Machine-learning estimates, not calculations

## PdCoO2(0001) grown on PdSi(011)
ML-predicted r²SCAN+rVV10 results
work of separation: 4.3 J m-2

## Al(110) grown on SrMoO4(101)
ML-predicted r²SCAN+rVV10 results
remark: this method failed a lab check: work of separation
work of separation: 0.59 J m-2

## Cu3Al(100) grown on Ar(110)
ML-predicted r²SCAN+rVV10 results
remark: this method failed a lab check: work of separation
work of separation: 0.17 J m-2

## I4/mmm NbGa3(101) on P63/mmc Ti(0001)
ML-predicted r²SCAN+rVV10 results
work of separation: 4 J m-2